Approximate values from a learned model for real and hypothetical materials (not simulated directly):

Task: estimate the ML-HSE06 result for amorphous Ta67Sb33 oxide (remark: a learned potential made the glass).
Answer: predicted band gap (tail states included) 4.38 eV

Task: estimate the ML-r2SCAN+rVV10 result for a (110)-oriented RhPdNiS₄ surface (Imma, #74).
Answer: WF 5.47 eV

Q: What does ML-r²SCAN give for GaPd₂Al₂ (R3̄m, #166)?
A: The predicted band gap is 0.00 eV.

Task: estimate the ML-r2SCAN+rVV10 result for AlRbCl₄ (Pnma, #62).
Answer: effective mass of holes 5.3 m0